Machine-learning estimates for real and hypothetical materials.

1. Sc(10-10)/single-layer HfS₂ junction: ML-r²SCAN+rVV10 with HSE06 band edges (remark: this method failed a lab check) n-type barrier height 0.5 eV
2. MnGe2 (space group Cmc21): ML-DFT-r2SCAN bare plasma frequency ω_pl 2.4 eV
3. AgMg(110) bonded to CoO-terminated PtCoO₂(01−11) (delafossite structure): ML-r²SCAN+rVV10 (remark: this method failed a lab check) separation work 2.5 J m-2
4. CaZnSnO4 (space group Imma): ML-DFT-r2SCAN isotropic average of the lattice thermal conductivity tensor at 300 K without isotopic disorder (phonon Boltzmann equation, r2SCAN meta-GGA) 6 W m⁻¹ K⁻¹
5. amorphous Si60Cu32Y8 oxynitride with 25% N: an ML model of a learned potential density (d) 3.2 g/cc
6. LaMn5Sn (space group P63/mmc): ML-DFT-r2SCAN estimated bandgap 0.0 eV
7. a-Ta₂O₅-MgO (34.7 mol% MgO, balance Ta₂O₅): ML-r²SCAN+rVV10 (remark: a learned potential made the glass) Young modulus 98 GPa
8. AlₓGa₁₋ₓAs (x = 0.625)/AlₓGa₁₋ₓAs (x = 0.9375) (substrate: In₀.₄₃₇₅Ga₀.₅₆₂₅P(001)): ML-HSE06 + SOC (remark: this method failed a lab check) valence band offset E_v(first layer) − E_v(second layer) 0.2 eV
9. Cu₂SiTe₃ (space group Pnnm, No. 58), temperature: 300: ML-DFT-r2SCAN isotropic average of the lattice thermal conductivity tensor at 300 K without isotopic disorder (phonon Boltzmann equation, r2SCAN meta-GGA) 1.9 W m⁻¹ K⁻¹
10. YPt₂ on a CdS(0001) substrate: ML-DFT-r2SCAN γ_int -0.4 J m-2
11. a-S₆₇Ge₁₈Te₁₅: ML-DFT-r2SCAN (remark: a learned potential made the glass) ε(0) 8
12. AlMo₄O₈ (space group F-43m, No. 216): ML-DFT-r2SCAN estimated bandgap 0.3 eV